Surrogate-model predictions

According to estimated r2SCAN+rVV10, NbTe4(110) [P4/mcc]/MoTe2(0001) [P6_3/mmc] (remark: this method failed a lab check: work of separation) has an ideal work of separation of 0.23 J/m².

According to estimated r2SCAN+rVV10, ThOS(001) [P4/nmm]/Sr3Sn2O7(100) [Cmcm] has an ideal work of separation of 0.77 J/m².

According to estimated r2SCAN+rVV10, Cs2S3(110) [Cmc2_1]/GaAs(111)A [F-43m] has an ideal work of separation of 0.49 J/m².

According to estimated r2SCAN+rVV10, HoHg(110) [Pm-3m]/LaAlO3(110) [Pm-3m] (remark: this method failed a lab check: work of separation) has an ideal work of separation of 2.12 J/m².

At the estimated r2SCAN+rVV10 level, Hf3Al3C5(0001) [P6_3/mmc]/Sn(101) [I4_1/amd] shows an ideal work of separation of 2.15 J/m².

According to estimated r2SCAN+rVV10, Ag2F(01-11) [P-3m1]/SiGe(110) [F-43m] (remark: this method failed a lab check: work of separation) has an ideal work of separation of 1.83 J/m².

According to estimated r2SCAN+rVV10, Al(111) in contact with HfN(110) (remark: this method has passed no lab check, and failed one on pairs that react) has an ideal work of separation of 3.23 J/m².

At the estimated r2SCAN+rVV10 level, P63/mcm Zr5Si3(10-10) on P213 ZrOS(110) (remark: this method failed a lab check: work of separation) shows an ideal work of separation of 2.56 J/m².

At the estimated r2SCAN+rVV10 level, Sc3InN(110) [Pm-3m]/KAuO2(010) [Pmmm] (remark: this method failed a lab check: work of separation) shows an ideal work of separation of 2.69 J/m².

At the estimated r2SCAN+rVV10 level, PrOBr(001) [P4/nmm]/KO(111) [Cmce] shows an ideal work of separation of 0.19 J/m².

At the estimated r2SCAN+rVV10 level, YB12(111) [Fm-3m]/SiC2N4(111) [Pn-3m] (remark: this method failed a lab check: work of separation) shows an ideal work of separation of 1.12 J/m².

According to estimated r2SCAN+rVV10, SrZnF4(001) [I4_1/a]/Bi2TeO5(100) [Aem2] has an ideal work of separation of 0.62 J/m².

According to estimated r2SCAN+rVV10, PrB6(111) [Pm-3m]/Ti2O(10-10) [P-3m1] has an ideal work of separation of 4.2 J/m².

According to estimated r2SCAN+rVV10, PtO2(010) [Pnnm]/Hf2N2S(0001) [P-3m1] has an ideal work of separation of 2.34 J/m².

At the estimated r2SCAN+rVV10 level, Fm-3m HoTe(100) on P4/nmm LaOBr(001) (remark: this method failed a lab check: work of separation) shows an ideal work of separation of 0.54 J/m².

At the estimated r2SCAN+rVV10 level, LaPb3(111) [Pm-3m]/CdS(10-10) [P6_3mc] (remark: this method failed a lab check: work of separation) shows an ideal work of separation of 0.8 J/m².

According to estimated r2SCAN+rVV10, TiTc(100) [Pm-3m]/KLaTe2(0001) [R-3m] (remark: this method failed a lab check: work of separation) has an ideal work of separation of 0.39 J/m².

According to estimated r2SCAN+rVV10, NbSe2(0001) [P6_3/mmc]/TaB(010) [Cmcm] has an ideal work of separation of 2.81 J/m².

According to estimated r2SCAN+rVV10, Ni5Ge3(100) [C2]/BaTiO3(100) [Amm2] (remark: this method failed a lab check: work of separation) has an ideal work of separation of 1.54 J/m².

At the estimated r2SCAN+rVV10 level, P63/mcm Ta5N6(10-10) on P63/mmc Ti(10-11) shows an ideal work of separation of 5.53 J/m².

At the estimated r2SCAN+rVV10 level, Pbcn FeAl3Si2(100) on Pnnm FeSe2(001) (remark: this method failed a lab check: work of separation) shows an ideal work of separation of 1.91 J/m².

According to estimated r2SCAN+rVV10, CrB(010) [Cmcm]/V5Si3(100) [I4/mcm] has an ideal work of separation of 5.06 J/m².

According to estimated r2SCAN+rVV10, P63/mmc Ru(10-10) on Fm-3m CaO(100) (remark: this method failed a lab check: work of separation) has an ideal work of separation of 1.16 J/m².

At the estimated r2SCAN+rVV10 level, SrGa4(101) [I4/mmm]/Ta3B2(100) [P4/mbm] shows an ideal work of separation of 3.48 J/m².